Compound & Space group & Method & Result \\
\hline
Fr2CdSnS4 & P-1 & ML-r2SCAN+rVV10 & net magnetic moment μ 0.000 μB/atom \\
Zr$_{2}$Ti$_{2}$CrIn$_{3}$Pt$_{6}$ & P3m1, no. 156 & ML-r2SCAN & R at λ = 550 nm 51.8 % \\